Estimates for ideal, clean interfaces

ML-r2SCAN+rVV10 predicts that F-43m NbFeSb(110) on I4/mmm Tb2O2Te(103) has an ideal work of separation of 1.35 J/m².
ML-r2SCAN+rVV10 predicts that a film of trigonal Ag2F (10-10) on orthorhombic GeSe (100) (remark: this method failed a lab check: work of separation) has an ideal work of separation of 0.79 J/m².